Machine-learning estimates, not calculations

With surrogate r²SCAN+rVV10, we obtain for Sc$_3$InN (100) (Pm$\bar{3}$m)/TiRe (110) (Pm$\bar{3}$m) an interface separation energy of 3.62 J/m².
Calculations on Pnma Ir2Si(010) on Pm-3n Nb3Ge(100) with surrogate r²SCAN+rVV10 yield an interface separation energy of 4.52 J/m².
With surrogate r²SCAN+rVV10, we obtain for TiB$_2$ (0001) (P6/mmm)/HfIr$_3$ (100) (Pm$\bar{3}$m) an interface separation energy of 6.8 J/m².
With surrogate r²SCAN+rVV10, we obtain for Zr (10$\bar{1}$1) (P6$_3$/mmc)/Hf (10$\bar{1}$1) (P6$_3$/mmc) an interface separation energy of 4.08 J/m².
Calculations on FeCo (110) (Pm$\bar{3}$m)/V$_3$Sn (100) (Pm$\bar{3}$n) with surrogate r²SCAN+rVV10 yield an interface separation energy of 4.01 J/m².
Calculations on Ta$_5$Si$_3$ (110) (I4/mcm)/ErMg (100) (Pm$\bar{3}$m) with surrogate r²SCAN+rVV10 yield an interface separation energy of 3.2 J/m².
With surrogate r²SCAN+rVV10, we obtain for Gd$_2$BiO$_2$ (001) (I4/mmm)/C (100) (Fd$\bar{3}$m) (remark: this method failed a lab check: work of separation) an interface separation energy of 3.8 J/m².
Calculations on the Ni$_2$Si (101)/Pd (001) interface with surrogate r²SCAN+rVV10 (remark: this method has passed no lab check, and failed one on pairs that react) yield a work of interfacial separation per unit area of 4.15 J/m².
Calculations on Th (110) (Fm$\bar{3}$m)/PrCd (100) (Pm$\bar{3}$m) with surrogate r²SCAN+rVV10 yield an interface separation energy of 1.97 J/m².
Calculations on Cu (100) (Fm$\bar{3}$m)/ZnSiAs$_2$ (100) (I$\bar{4}$2d) with surrogate r²SCAN+rVV10 (remark: this method failed a lab check: work of separation) yield an interface separation energy of 1.56 J/m².
Calculations on NdGa$_2$ (10$\bar{1}$2) (P6/mmm)/Nb$_3$B$_2$ (111) (P4/mbm) with surrogate r²SCAN+rVV10 yield an interface separation energy of 3.32 J/m².
Calculations on R-3m PtCoO2(0001) on P213 RhSi(100) with surrogate r²SCAN+rVV10 yield an interface separation energy of 4.87 J/m².
With surrogate r²SCAN+rVV10, we obtain for Pm-3m TaIr3(100) on R-3m SmSI(0001) (remark: this method failed a lab check: work of separation) an interface separation energy of 0.87 J/m².
With surrogate r²SCAN+rVV10, we obtain for Y$_4$C$_5$ (010) (Pbam)/Ti$_2$Se (100) (Pnnm) an interface separation energy of 2.85 J/m².
Calculations on F-43m SiGe(110) on Cmc21 BaZnF4(110) with surrogate r²SCAN+rVV10 yield an interface separation energy of 1.36 J/m².
Calculations on Cu$_2$SnTe$_3$ (101) (Imm2)/Y$_2$C (0001) (R$\bar{3}$m) with surrogate r²SCAN+rVV10 yield an interface separation energy of 2.17 J/m².
With surrogate r²SCAN+rVV10, we obtain for PtSb (10$\bar{1}$0) (P6$_3$/mmc)/La$_2$O$_3$ (110) (Ia$\bar{3}$) (remark: this method failed a lab check: work of separation) an interface separation energy of 1.08 J/m².
Calculations on Er (0001) (P6$_3$/mmc)/Nb$_2$C (201) (Pnma) with surrogate r²SCAN+rVV10 yield an interface separation energy of 3.65 J/m².
With surrogate r²SCAN+rVV10, we obtain for Nb$_4$AlC$_3$ (0001) (P6$_3$/mmc)/Ni (111) (Fm$\bar{3}$m) an interface separation energy of 5.02 J/m².
With surrogate r²SCAN+rVV10, we obtain for P42/mnm CoGa3(001) on Pm-3m ScPt3(100) an interface separation energy of 4.15 J/m².
With surrogate r²SCAN+rVV10, we obtain for MnIr (101) (P4/mmm)/ScAs (100) (Fm$\bar{3}$m) an interface separation energy of 2.54 J/m².
Calculations on In (101) (I4/mmm)/Ni$_3$C (01$\bar{1}$2) (R$\bar{3}$c) with surrogate r²SCAN+rVV10 yield an interface separation energy of 3.06 J/m².
With surrogate r²SCAN+rVV10, we obtain for R-3m Bi2Te3(0001) on R-3c Cr2O3(0001) an interface separation energy of 0.45 J/m².
With surrogate r²SCAN+rVV10, we obtain for Fm-3m Ag(100) on Fm-3m ZrC(100) an interface separation energy of 1.68 J/m².